Machine-learning estimates, not calculations

With ML-HSE06, we obtain for Te_int, q = -2 in monoclinic ZrO2 a migration enthalpy of 1.89 eV.